Properties predicted by machine learning for possibly hypothetical materials (not first-principles results)

compound, symmetry, system, functional, result
Mg2Ca3Si3, Cmcm, -, ML-r2SCAN, volume per atom 23.5 Å^3/atom
Sn2Rh3Zr, Cmmm, -, ML-r2SCAN, mean interband ε″ (800–2500 nm) 26.8
NbInCo2Ge6As2, Immm, -, ML-r2SCAN, binding energy per atom relative to free atoms (SOC included) 3.97 eV atom⁻¹
GaZr4P, P4/mcc, -, ML-r2SCAN, R(550 nm) 52.7 %
Mo2Tc6Co12Sc9Zr3, P63/mcm, -, ML-r2SCAN, real part of the dielectric function at 633 nm -0.8
Cu5Te2F, P3m1, -, ML-r2SCAN+rVV10, magnetic polarization J 0.013 T
Y6In3BiSb2O21, C2221, at 300 K, ML-r2SCAN, heat-capacity-weighted phonon–phonon linewidth in per cent of frequency 4.10
CuOCN, P63mc, -, ML-r2SCAN, energy-harvesting figure of merit FOM_max 0.41 GPa
Rb3SbTe4, R3c, -, ML-r2SCAN+rVV10, phonon contribution to the Helmholtz free energy (T = 50 K) 12.2 meV per atom
Ga9Mg2Sc, P4/mmm, -, ML-r2SCAN, resistivity–mean free path product (ρλ) 9.4 ×10⁻¹⁶ Ω m²
VScF2, R32, -, ML-r2SCAN+rVV10, ferromagnetic stabilization energy relative to the lowest competing magnetic order -106 meV per magnetic atom
Li2ZnSiO4, Pmn21, (001) surface, ML-r2SCAN, scalar surface stress ½ Tr f (positive if tensile) -0.50 N/m
Mn2CoO6, Cmce, -, ML-r2SCAN+U+rVV10, magnon bandwidth 34 meV
Cu4Pd3Mn, Pmm2, -, ML-r2SCAN, free-carrier plasma energy without interband screening 5.14 eV
AlNb2SiAs2, P-4m2, -, ML-HSE06, volume per atom 16.3 Å^3/atom
GaPtPd2, P21, -, ML-r2SCAN, L* 81.5